Compound, Space group, Case, Method, Result
Rb3Zn2CuTe3Au2N4, Pca21, temperature: 300, ML-r²SCAN, r2SCAN-BTE orientationally averaged lattice thermal conductivity at 300 K in the isotopically pure limit 0.66 W m-1 K-1
Ag₂AlCrO₈, Immm, T = 300 K, ML-r²SCAN, lattice thermal conductivity κ_pure of isotopically pure material 14.6 W m-1 K-1
Mg₂NbO₇P, Cm, T = 300 K, ML-r²SCAN, lattice thermal conductivity κ_pure of isotopically pure material 3.2 W m-1 K-1
Ca6LaHfGaO11, P-1, -, ML-r²SCAN, r2SCAN-BTE orientationally averaged lattice thermal conductivity at 300 K in the isotopically pure limit 1.99 W m-1 K-1
Ag3B15H2N6O16, P-1, -, ML-r²SCAN, r2SCAN-BTE orientationally averaged lattice thermal conductivity at 300 K in the isotopically pure limit 1.88 W m-1 K-1
Zn3As2S6, I-43m, temperature: 300, ML-r²SCAN, r2SCAN-BTE orientationally averaged lattice thermal conductivity at 300 K in the isotopically pure limit 5.2 W m-1 K-1
F₆PtRh, P1̄, T = 300 K, ML-r²SCAN, lattice thermal conductivity κ_pure of isotopically pure material 11.4 W m-1 K-1
lithium strontium germanate (Li₂SrGeO₄), I4̄2m, -, ML-r²SCAN+rVV10, r2SCAN-BTE orientationally averaged lattice thermal conductivity at 300 K in the isotopically pure limit 6.7 W m-1 K-1
BaSnSr, Pnma, T = 300 K, ML-r²SCAN, lattice thermal conductivity κ_pure of isotopically pure material 1.10 W m-1 K-1
LaNNa₃O₄Se₃Zr, P1̄, -, ML-r²SCAN, r2SCAN-BTE orientationally averaged lattice thermal conductivity at 300 K in the isotopically pure limit 1.17 W m-1 K-1
lithium zinc arsenide (LiZnAs), P4/nmm, -, ML-r²SCAN, r2SCAN-BTE orientationally averaged lattice thermal conductivity at 300 K in the isotopically pure limit 3.5 W m-1 K-1
Ag₃Te₄V, Cmce, temperature: 300, ML-r²SCAN+rVV10, r2SCAN-BTE orientationally averaged lattice thermal conductivity at 300 K in the isotopically pure limit 1.01 W m-1 K-1
CrMg₂N₄Sr, Pmn2₁, T = 300 K, ML-r²SCAN, lattice thermal conductivity κ_pure of isotopically pure material 7.2 W m-1 K-1
BiLiS₈Y₄, R3m, T = 300 K, ML-r²SCAN+rVV10, lattice thermal conductivity κ_pure of isotopically pure material 2.67 W m-1 K-1
Ca₂SSe, P4/nmm, temperature: 300, ML-r²SCAN, r2SCAN-BTE orientationally averaged lattice thermal conductivity at 300 K in the isotopically pure limit 11.7 W m-1 K-1
C₂MgNa₂O₆, R3̄m, T = 300 K, ML-r²SCAN, lattice thermal conductivity κ_pure of isotopically pure material 2.95 W m-1 K-1
SrLaAgSe2S, Cmcm, at 300 K, ML-r²SCAN+rVV10, lattice thermal conductivity κ_pure of isotopically pure material 1.55 W m-1 K-1
Ba₂LaO₆Sb, R3̄, T = 300 K, ML-r²SCAN, lattice thermal conductivity κ_pure of isotopically pure material 1.18 W m-1 K-1
iron tribromide (FeBr₃), C2/m, T = 300 K, ML-r²SCAN+rVV10, lattice thermal conductivity κ_pure of isotopically pure material 2.07 W m-1 K-1
LuNbO4, P2/c, -, ML-r²SCAN, r2SCAN-BTE orientationally averaged lattice thermal conductivity at 300 K in the isotopically pure limit 5.2 W m-1 K-1
Cr₃O₁₂Rb₄Si₃, P4̄3n, T = 300 K, ML-r²SCAN, lattice thermal conductivity κ_pure of isotopically pure material 1.67 W m-1 K-1
Ag₂MgS₃SiTe, Cm, -, ML-r²SCAN, r2SCAN-BTE orientationally averaged lattice thermal conductivity at 300 K in the isotopically pure limit 0.87 W m-1 K-1
GeOS, Ima2, T = 300 K, ML-r²SCAN+rVV10, lattice thermal conductivity κ_pure of isotopically pure material 4.2 W m-1 K-1
GdTiO4, P21/c, at 300 K, ML-r²SCAN, lattice thermal conductivity κ_pure of isotopically pure material 2.95 W m-1 K-1
RbFeSiO4, P21, at 300 K, ML-r²SCAN+U, lattice thermal conductivity κ_pure of isotopically pure material 1.46 W m-1 K-1
As₂CaMg₂O₈, P3̄, T = 300 K, ML-r²SCAN, lattice thermal conductivity κ_pure of isotopically pure material 3.4 W m-1 K-1
Bi₂Se₂Te, R3m, T = 300 K, ML-r²SCAN+rVV10, lattice thermal conductivity κ_pure of isotopically pure material 1.68 W m-1 K-1
Nd₂O₂₁Si₆Sm₄, P2₁, T = 300 K, ML-r²SCAN+U, lattice thermal conductivity κ_pure of isotopically pure material 1.83 W m-1 K-1
LaInSeO6, P-31c, at 300 K, ML-r²SCAN, lattice thermal conductivity κ_pure of isotopically pure material 5.3 W m-1 K-1
H₂Mg₄O₅, P3̄m1, T = 300 K, ML-r²SCAN, lattice thermal conductivity κ_pure of isotopically pure material 17.5 W m-1 K-1
BeMgS₂, P4̄m2, T = 300 K, ML-r²SCAN, lattice thermal conductivity κ_pure of isotopically pure material 33 W m-1 K-1
C₁₄H₁₈O₆, P1̄, -, ML-r²SCAN, r2SCAN-BTE orientationally averaged lattice thermal conductivity at 300 K in the isotopically pure limit 1.71 W m-1 K-1